Neural-network predictions for possibly hypothetical materials (not first-principles results):

[ML-r2SCAN+rVV10] Ar(100) [Fm-3m]/SnO2(100) [P42/mnm] stack (remark: this method failed a lab check): work of interfacial separation = 0.13 J m-2
[ML-r2SCAN+rVV10] NaH(100) [Fm-3m]/AlF3(0001) [R-3c] stack (remark: this method failed a lab check): work of interfacial separation = 0.48 J m-2
[ML-r2SCAN+rVV10] RbDyO2(0001) [R-3m]/In2Si2O7(110) [C2/m] stack (remark: this method failed a lab check): work of interfacial separation = 0.44 J m-2
[ML-r2SCAN+rVV10] I4/mmm RbAgO(100) on P63/mmc BN(0001) (remark: this method failed a lab check): work of interfacial separation = 0.26 J m-2